Machine-learning estimates, not calculations

With estimated HSE06, we obtain for Ca on Ga's site next to La on Ga's site in wurtzite GaN a Fermi-level-dependent binding energy at the valence band's top of 0.23 eV.

Calculations on chlorine on the arsenic site next to interstitial hydrogen in zinc-blende GaAs (F-43m) with surrogate HSE06 yield a neutral complex dissociation energy of 1.79 eV.

Calculations on substitutional As on the Hf site next to a single Ca atom replacing Hf in monoclinic HfO2 with ML-predicted HSE06 yield a E_B (neutral) of 2.88 eV.

With ML-predicted HSE06, we obtain for interstitial potassium next to a sodium atom at an interstitial site in α-quartz SiO2 (P3221) a binding energy for K_i(-1) + Na_i(+1) → K_i–Na_i(0) of 1.94 eV.

Calculations on C on N's site next to Re on Al's site in wurtzite AlN with ML-predicted HSE06 yield a binding energy (positive if they attract) (C_N(-1) + Re_Al(0) → C_N–Re_Al(-1)) of 0.54 eV.

With surrogate HSE06, we obtain for a nearest-neighbor pair of Mo in place of one Ga atom and As replacing a Ga atom in zinc-blende GaSb a binding energy (Fermi level at mid-gap) of 0.3 eV.

With ML-predicted HSE06, we obtain for C substituting for As paired with substitutional Sn on the B sublattice in zinc-blende BAs a pair binding energy for a Fermi level at the valence band's top of 1.19 eV.

With surrogate HSE06, we obtain for Ta at a Zr site next to an extra, interstitial Mn atom in monoclinic ZrO2 (P21/c) a binding energy (positive if they attract) (between neutral defects) of 0.49 eV.

With ML-HSE06, we obtain for the Ti_Ga-Li_i pair in β-Ga2O3 a pair binding energy (Ti_Ga(+1) + Li_i(+1) → Ti_Ga–Li_i(+2)) of -0.38 eV.

Calculations on F on O's site next to W on Ga's site in InGaZnO4 (P2/m) (an ordered alloy) with ML-predicted HSE06 yield a binding energy of the pair in charge state +4 of -1.08 eV.

Calculations on P substituting for Zr paired with substitutional Se on the O site at nearest-neighbour distance in zircon, ZrSiO4 with estimated HSE06 yield an energy lowering upon pairing, P_Zr(+1) + Se_O(0) → P_Zr–Se_O(+1) of 1.14 eV.

Calculations on Fe on Ge's site next to interstitial Be in SiGe, ordered as zinc blende (the real alloy is random) with surrogate HSE06 yield a complex binding energy, Fe_Ge(0) + Be_i(+2) → Fe_Ge–Be_i(+2) of 0.45 eV.